Machine-learning estimates, not calculations

{"compound": "bulk 2H-MoS2", "space_group": "P6_3/mmc", "system": "Ni_i diffusion, 2+ charge state", "method": "ML-DFT (r2SCAN)", "migration barrier [eV]": 1.03}
{"compound": "3C-SiC", "space_group": "F-43m", "system": "diffusion of C-site Ni via C vacancies, neutral charge state", "method": "estimated hybrid DFT (HSE06)", "migration barrier [eV]": 5.02}
{"compound": "YOF", "space_group": "R-3m", "system": "vanadium migration by the interstitial mechanism, rhombohedral, charge 0", "method": "ML-predicted hybrid DFT (HSE06)", "migration barrier [eV]": 1.86}
{"compound": "zinc blende GaP", "space_group": "F-43m", "system": "diffusion of P-site N via P vacancies, 1- charge state", "method": "estimated DFT (r2SCAN)", "migration barrier [eV]": 2.63}